Neural-network predictions for possibly hypothetical materials (not calculations):

formula, space group, functional, result
PtS2, "Fd-3m, no. 227", ML-DFT-r2SCAN, lattice vibrational free energy at 600 K -97 meV per atom
Ta2AlTc2SbIr2, "F-43m, no. 216", ML-DFT-r2SCAN, E_coh (SOC) 6.34 eV atom⁻¹